Surrogate-model predictions

At the ML-estimated r2SCAN level, C_Si bound to a nearest-neighbour Si vacancy in fluorite-type CoSi2 shows an energy barrier for diffusion (excluding formation) of 2.18 eV. At the surrogate r2SCAN level, Zr on interstitial sites in charge state 0 in CdTe (zinc-blende) shows a migration barrier of 1.01 eV. According to ML-r2SCAN, W on Sn moving with a neighbouring V_Sn in charge state -4 in SnO2 (rutile) has a hopping barrier for long-range diffusion of 3.41 eV. According to ML-estimated r2SCAN, substitutional Nb on the Al sublattice diffusing with a Al vacancy, q = -2 in α-Al2O3 has a migration enthalpy of 2.63 eV.